About these data: all values are estimated by a machine-learned model of the named method and are neither calculated nor measured. Some random noise has been added.

In the ML-HSE06 description of hexagonal La2O3 with a single Al interstitial sitting right next to a single B interstitial, the binding energy (energy released when two neutral defects form a neutral pair) is about 1.6 eV.
The value we adopt for the ML-HSE06 complex binding energy (sum of the two neutral formation energies minus that of the neutral pair) of zinc-blende ZnSe with substitutional N on the Se site sitting right next to an extra Cu atom between lattice sites is 2.32 eV.
For Mn substituting for La and N on the O sublattice side by side in La2O3, the ML-HSE06 binding energy (neutral pair relative to its separate neutral parts, positive if bound) is 1.5 eV.
Going by ML-HSE06, the pairing energy (isolated neutral defects minus neutral pair, positive if bound) for Cl at an interstitial site and the Au_i defect in adjacent positions in the BeO lattice should be 0.8 eV.
The short answer is that the ML-HSE06 defect-defect binding energy for the Ag-on-Y substitution and the Si-on-O substitution in adjacent positions in the bixbyite Y2O3 lattice (remark: all defects neutral) is about 4.1 eV.
Evaluating the binding energy (neutral pair relative to its separate neutral parts, positive if bound) for an extra S atom between lattice sites with one S atom in place of a host N atom as its nearest neighbour in BN (P63/mmc) with ML-HSE06 gives 4.9 eV.
The neutral-state binding energy obtained with ML-HSE06 for a pair of adjacent defects in Al2O3 (R-3c) comprising Bi at a site normally held by O and substitutional Sb on the O site is 2.0 eV.
Property: binding energy (energy released when two neutral defects form a neutral pair); system: the nearest-neighbour configuration of W substituting for Si and a single F atom replacing C in 3C-SiC; ML-HSE06 value: about 2.1 eV.
In ML-HSE06, the binding energy (separated minus paired, all defects neutral) associated with the nearest-neighbour configuration of Mo substituting for Ga and N at a site normally held by Sb in zinc-blende GaSb is 1.0 eV.
ML-HSE06 puts the binding energy (energy released when two neutral defects form a neutral pair) for the nearest-neighbour configuration of Re substituting for Ti and Pd substituting for Ti in SrTiO3 (I4/mcm) at 1.61 eV.
[ML-HSE06] The pair stabilization energy (energy saved by combining two neutral defects into a neutral complex) for interstitial S directly beside In occupying one Zn site in ZnO (P63mc) is 2.2 eV.
